Predictions of a model fitted to DFT for known or invented materials (not first-principles results):

Within ML-r2SCAN and r2SCAN+rVV10, Sr5Al2Sb6 (Pbam) is found to have an ε_inf of 10.5. Within ML-r2SCAN, a (100) slab of OsNi2Si3 (Cmmm) is found to have an E_vac − EF of 4.92 eV.